Surrogate-model predictions

{"formula": "beta-Ga2O3", "case": "substitutional Al on the Ga sublattice next to a K atom occupying a Ga site", "xc": "estimated HSE06", "binding energy for Al_Ga(0) + K_Ga(+2) → Al_Ga–K_Ga(+2) [eV]": 0.17}